CaZr2SeO8 in Cmmm by ML-r²SCAN with spin–orbit coupling -> valence-band spin splitting 0.00 meV
Bi2Se2S in Pnma by ML-r²SCAN with spin–orbit coupling -> valence-band spin splitting 0.00 meV
Sr(H2PO2)2 in Ccce by ML-r²SCAN with spin–orbit coupling -> valence-band spin splitting 0.00 meV
K4PoO4 in Cmcm by ML-r²SCAN with spin–orbit coupling -> valence-band spin splitting 0.00 meV
C16H32N8O4PtS4 in P-1 by ML-r²SCAN with spin–orbit coupling -> valence-band spin splitting 0.00 meV
Cs2BaTa2O7 in I4/mmm by ML-r²SCAN with spin–orbit coupling -> valence-band spin splitting 0.00 meV
AgCrSnSe3 in Cmcm by ML-r²SCAN with spin–orbit coupling -> valence-band spin splitting 0.00 meV
Rb3LuBi2O6 in P-3m1 by ML-r²SCAN with spin–orbit coupling -> valence-band spin splitting 0.00 meV
Rb2KIrCl6 in P-3m1 by ML-r²SCAN with spin–orbit coupling -> valence-band spin splitting 0.00 meV
ZrTi6GeO16 in Immm by ML-r²SCAN with spin–orbit coupling -> valence-band spin splitting 0.00 meV
C8H11Br2N3O4 in P-1 by ML-r²SCAN with spin–orbit coupling -> valence-band spin splitting 0.00 meV
K2ReF6 in P-3m1 by ML-r²SCAN with spin–orbit coupling -> valence-band spin splitting 0.00 meV
YbY3SeS3F4 in Pnma by ML-r²SCAN with spin–orbit coupling -> valence-band spin splitting 0.00 meV
Rb2LiNbS4 in P-1 by ML-r²SCAN with spin–orbit coupling -> valence-band spin splitting 0.00 meV
In3(B12H12)Br in R-3m by ML-r²SCAN with spin–orbit coupling -> valence-band spin splitting 0.00 meV
K3LaTiFe4O11 in C2/m by ML-r²SCAN with spin–orbit coupling -> valence-band spin splitting 0.00 meV
RbAgPtBr6 in P312 by ML-r²SCAN with spin–orbit coupling -> valence-band spin splitting 63.15 meV
B2P2O7F2 in P3 by ML-r²SCAN with spin–orbit coupling -> valence-band spin splitting 0.04 meV
Rb5Sb10As3P2O40 in R3 by ML-r²SCAN with spin–orbit coupling -> valence-band spin splitting 0.02 meV
RaScAuS3 in Cmcm by ML-r²SCAN with spin–orbit coupling -> valence-band spin splitting 0.00 meV
Tl2In3Ga3Te3I6 in C2/m by ML-r²SCAN with spin–orbit coupling -> valence-band spin splitting 0.00 meV
RhAsS in P213 by ML-r²SCAN with spin–orbit coupling -> valence-band spin splitting 57.32 meV
C14H12O4 in P-1 by ML-r²SCAN with spin–orbit coupling -> valence-band spin splitting 0.00 meV
Ba2UO2(VO4)2 in P-1 by ML-r²SCAN with spin–orbit coupling -> valence-band spin splitting 0.00 meV
Ag2HfO3 in Pnnn by ML-r²SCAN with spin–orbit coupling -> valence-band spin splitting 0.00 meV
Tl2ScNpO8 in P21 by ML-r²SCAN with spin–orbit coupling -> valence-band spin splitting 16.81 meV
Na2AgCeCl8 in P-1 by ML-r²SCAN with spin–orbit coupling -> valence-band spin splitting 0.00 meV
Ca6NbCu3Te2H16 in P63/mmc by ML-r²SCAN with spin–orbit coupling -> valence-band spin splitting 0.00 meV
C12H21F2NO3Te in P21 by ML-r²SCAN with spin–orbit coupling -> valence-band spin splitting 2.73 meV
BaGd2HfMn2Te8 in P-1 by ML-r²SCAN with spin–orbit coupling -> valence-band spin splitting 0.00 meV
KAlSnS4 in I-4 by ML-r²SCAN with spin–orbit coupling -> valence-band spin splitting 4.06 meV
Ge2(CN2)N2 in Aea2 by ML-r²SCAN with spin–orbit coupling -> valence-band spin splitting 0.07 meV